Properties predicted by machine learning for possibly hypothetical materials (not simulated directly).

We ran ML-DFT (r2SCAN) on Sc6Zn7Pd9Pt3 (#45) and found that its phonon contribution to the Helmholtz free energy (T = 100 K) is 21 meV atom⁻¹. When Cu3Po4Se2O15 (C2/c) is calculated with ML-r²SCAN+rVV10, the phonon contribution to the Helmholtz free energy (T = 100 K) is 57 meV atom⁻¹. When Ca6Mn3BiPd (#70) is calculated with ML-DFT (r2SCAN), the phonon contribution to the Helmholtz free energy (T = 100 K) is 18 meV atom⁻¹. We ran ML-r²SCAN+U on BaNiRu2O8 (#12) and found that its phonon contribution to the Helmholtz free energy (T = 100 K) is 59 meV atom⁻¹. When Cs3Au3Sb2 (#166) is calculated with ML-r²SCAN+rVV10, the phonon contribution to the Helmholtz free energy (T = 100 K) is -3 meV atom⁻¹. We ran ML-r²SCAN+rVV10 on ordered AlSb0.5P0.5 (#122) and found that its phonon contribution to the Helmholtz free energy (T = 100 K) is 44 meV atom⁻¹. When KSmS2 (#166) is calculated with ML-DFT (r2SCAN), the phonon contribution to the Helmholtz free energy (T = 100 K) is 27 meV atom⁻¹. When La2N (I41/amd) is calculated with ML-DFT (r2SCAN), the phonon contribution to the Helmholtz free energy (T = 100 K) is 24 meV atom⁻¹. When Li6Ge4Te10PbSe (#15) is calculated with ML-r²SCAN+rVV10, the phonon contribution to the Helmholtz free energy (T = 100 K) is 17 meV atom⁻¹. We ran ML-r²SCAN+U on TbRhTeO6 (#163) and found that its phonon contribution to the Helmholtz free energy (T = 100 K) is 70 meV atom⁻¹. We ran ML-DFT (r2SCAN) on Sc(OH)3 (#176) and found that its phonon contribution to the Helmholtz free energy (T = 100 K) is 170 meV atom⁻¹. When CdMnO3 (#167) is calculated with ML-r²SCAN+U, the phonon contribution to the Helmholtz free energy (T = 100 K) is 64 meV atom⁻¹. When CsInZnTe3 (#63) is calculated with ML-r²SCAN+rVV10, the phonon contribution to the Helmholtz free energy (T = 100 K) is 6 meV atom⁻¹. We ran ML-r²SCAN+rVV10 on K2NaBP2 (C2/m) and found that its phonon contribution to the Helmholtz free energy (T = 100 K) is 38 meV atom⁻¹. We ran ML-r²SCAN+rVV10 on Ba2ScSmS5 (#36) and found that its phonon contribution to the Helmholtz free energy (T = 100 K) is 28 meV atom⁻¹. When BaSrCuBi (#216) is calculated with ML-r²SCAN+rVV10, the phonon contribution to the Helmholtz free energy (T = 100 K) is 1 meV atom⁻¹. When La3In2Al3O12 (#230) is calculated with ML-DFT (r2SCAN), the phonon contribution to the Helmholtz free energy (T = 100 K) is 67 meV atom⁻¹. When ZnAu2F8 (P21/c) is calculated with ML-DFT (r2SCAN), the phonon contribution to the Helmholtz free energy (T = 100 K) is 46 meV atom⁻¹. When Mn6PbO12 (P4mm) is calculated with ML-DFT (r2SCAN), the phonon contribution to the Helmholtz free energy (T = 100 K) is 68 meV atom⁻¹. When YScN2 (#166) is calculated with ML-DFT (r2SCAN), the phonon contribution to the Helmholtz free energy (T = 100 K) is 61 meV atom⁻¹. We ran ML-DFT (r2SCAN) on Sr2LaCu4O8 (#65) and found that its phonon contribution to the Helmholtz free energy (T = 100 K) is 51 meV atom⁻¹. We ran ML-DFT (r2SCAN) on K3AgPtO6 (#167) and found that its phonon contribution to the Helmholtz free energy (T = 100 K) is 49 meV atom⁻¹. We ran ML-DFT (r2SCAN) on KRu2S2 (#139) and found that its phonon contribution to the Helmholtz free energy (T = 100 K) is 34 meV atom⁻¹. We ran ML-DFT (r2SCAN) on K3AlSi2O7 (#6) and found that its phonon contribution to the Helmholtz free energy (T = 100 K) is 76 meV atom⁻¹. When NaNiPS4 (#136) is calculated with ML-r²SCAN+rVV10, the phonon contribution to the Helmholtz free energy (T = 100 K) is 42 meV atom⁻¹. When Rb2PoI6 (#225) is calculated with ML-r²SCAN+rVV10, the phonon contribution to the Helmholtz free energy (T = 100 K) is -4 meV atom⁻¹. We ran ML-DFT (r2SCAN) on AgSn2Se3S (#166) and found that its phonon contribution to the Helmholtz free energy (T = 100 K) is 16 meV atom⁻¹. When Sr3Ti2CO9 (P-3) is calculated with ML-DFT (r2SCAN), the phonon contribution to the Helmholtz free energy (T = 100 K) is 72 meV atom⁻¹. We ran ML-r²SCAN+U on Ba3Cr2O7 (#36) and found that its phonon contribution to the Helmholtz free energy (T = 100 K) is 52 meV atom⁻¹. When FeSnSbO6 (#102) is calculated with ML-r²SCAN+U, the phonon contribution to the Helmholtz free energy (T = 100 K) is 72 meV atom⁻¹. When Ba3Bi(PmO3)3 (R-3) is calculated with ML-DFT (r2SCAN), the phonon contribution to the Helmholtz free energy (T = 100 K) is 38 meV atom⁻¹. We ran ML-r²SCAN+rVV10 on Sr4As2S (#227) and found that its phonon contribution to the Helmholtz free energy (T = 100 K) is 17 meV atom⁻¹.